Approximate values: calculated results with some random noise added.

Using approximate r²SCAN, we find that the highest solute-jump saddle-point energy Esp for vacancy-assisted diffusion of substitutional S on O sites in bixbyite In₂O₃ (2+ charge state) is about 2.4 eV.
Note that the approximate r²SCAN highest solute-jump saddle-point energy Esp for vacancy-assisted diffusion of substitutional Sc on Ge sites in rutile GeO₂ (5- charge state) (remark: The guest and the vacancy have formal charges of one sign, so they may repel, and be kept together only by the definition) is about 2.69 eV.
Turning to vacancy-assisted diffusion of substitutional C on O sites in corundum Al₂O₃ (2- charge state) (remark: At the highest saddle the closed shell isn't the lowest electronic state), the approximate r²SCAN highest solute-jump saddle-point energy Esp amounts to 3.11 eV.
For the highest solute-jump saddle-point energy Esp of vacancy-assisted diffusion of substitutional Cu on Zn sites in ZnSe (3- charge state) (remark: The guest and the vacancy have formal charges of one sign, so they may repel, and be kept together only by the definition), approximate r²SCAN yields about 1.06 eV.
Q: What is the approximate r²SCAN highest solute-jump saddle-point energy Esp for Mg migration by the vacancy mechanism in Al2O3 (R-3c, corundum, on Al's site, paired with a vacancy of Al, charge -4) (remark: 1 of the search's elastic bands or relaxations gave no result, which could hide a lower path; The guest and the vacancy have formal charges of one sign, so they may repel, and be kept together only by the definition)? A: 2.6 eV.
